crystal & space group & functional & result \\
\hline
ScCu₂KS₄ & I4̄2m, tetragonal & ML-r2SCAN shifted to the HSE06 gap & direct-transition absorption coefficient α(589 nm) 15.4 per μm \\
PaBa₂Na₃S₆ & C2/m, monoclinic & ML-r2SCAN+rVV10 shifted to the HSE06 gap & Abbe's number 14.2 \\